{"formula": "C6H17NO2P2", "sg": "P-1", "xc": "ML-r2SCAN and r2SCAN+rVV10", "total (electronic + ionic) dielectric constant": 3.72}
{"formula": "ordered Al0.5In0.5O6", "sg": "#15", "xc": "ML-r2SCAN and HSE06", "total (electronic + ionic) dielectric constant": 7.5}